Estimates from a network trained on simulations:

CsRbZrSe₃ in No. 14, temperature: 300 by ML-r²SCAN => mean lattice thermal conductivity with one isotope of each element at 300 K by the Boltzmann equation in r2SCAN 0.4 W/(m K)
CaAl₂O₄ in No. 227, at 300 K by ML-r2SCAN+U => isotopically pure lattice thermal conductivity 8 W/(m K)
Mg2IrTcO6 in P-1, at 300 K by ML-r²SCAN => isotopically pure lattice thermal conductivity 8 W/(m K)
SnOClF in C2/m, temperature: 300 by ML-r2SCAN+rVV10 => mean lattice thermal conductivity with one isotope of each element at 300 K by the Boltzmann equation in r2SCAN 7 W/(m K)